Output of a DFT surrogate for materials that may not exist (not simulated directly).

ML-r2SCAN run on tetragonal C1 Hf2 Ni1 Zn1 in P4/mmm finished: total solar absorptance of an opaque surface = 48.8 %
ML-r2SCAN run on orthorhombic As3 Nd1 O9 in C222₁ (remark: 4f moments left out) finished: magnetic moment per atom = 0.000 μB/atom
ML-r2SCAN run on monoclinic Cu1 Ge3 Sr3 in C2/m finished: largest sphere-integrated spin magnetisation = 0.12 μ_B
ML-r2SCAN run on SrMoIrO6 in P312 finished: phonon zero-point energy EZP = 64.8 meV/atom